Output of a DFT surrogate for real and hypothetical materials:

[ML-r2SCAN+rVV10] Ti₂WZn [P4/mmm]: bulk modulus B0 = 155 GPa
[ML-r2SCAN+rVV10] Sc₂In₄Ag₆Se₃O₉ [I4̄m2] (remark: without LO-TO splitting): highest-frequency Γ mode without LO–TO splitting = 655 cm-1
[ML-r2SCAN+U] Mg₁₁Ti₄O₁₆ [C2]: bulk modulus B0 = 167 GPa
[an ML model of a dielectric-dependent hybrid + SOC] β-Ga₂O₃/β-Ga₀.₇₅Al₁.₂₅O₃ on β-Ga₂O₃(001) (remark: this method failed a lab check): conduction-band edge of β-Al₁.₂₅Ga₀.₇₅O₃ above that of β-Ga₂O₃ = 1.1 eV
[ML-r2SCAN with HSE06 band edges] interface between TaSn₂ and diamond(001) (remark: this method failed a lab check): Schottky barrier Φn = 4.1 eV
[ML-DFT-r2SCAN] La₃BeCrS₇ [P6₃], (101̄0) surface plane: E_vac − E_VBM = 4.6 eV
[ML-HSE06 on a learned potential's paths] Ba₄GeSi₃O₁₂ [I4mm], migration of the Ba vacancy, ion charge: 2, path: the easiest: diffusion barrier = 1.4 eV
[ML-r2SCAN+rVV10 with HSE06 band edges] Ni(111) on a CeO₂(110) substrate: Schottky barrier Φn = 0.9 eV
[ML-r2SCAN+rVV10] La2PdTe3 [Pnma]: predicted Eg = 0.4 eV
[ML-r2SCAN+rVV10] film of TiSi₂(010) (Cmcm) on Li₂Se(111) (remark: this method failed a lab check): work of separation = 0.7 J/m^2
[ML-DFT-r2SCAN] B₁₆Mo₅Ni₇₉ glass (remark: a learned potential made the glass): energy of formation from the elements = 0.0 eV/atom
[ML-DFT-r2SCAN] Rb₂Ni₂NpS₄ [C2/m]: modulus of rigidity (G) = 24 GPa
[ML-r2SCAN+rVV10 with HSE06 band edges] MoSi₂N₄ monolayer/As(011̄2) interface (remark: this method failed a lab check): Schottky barrier Φn = 0.8 eV
[ML-DFT-r2SCAN] La₀.₈₆Hf₀.₁₄O₁.₅₇ glass (remark: a learned potential made the glass): static relative permittivity = 26
[ML-r2SCAN+D3] Ga₂₀Sb₂₁Si₂₇Te₃₂ glass (remark: a learned potential made the glass): form. energy = -0.1 eV/atom
[ML-DFT-r2SCAN] Bi₄TiO₈ [C2/m], neutral missing Bi atom (v_{Bi}), Bi-rich conditions: E_f = 4.7 eV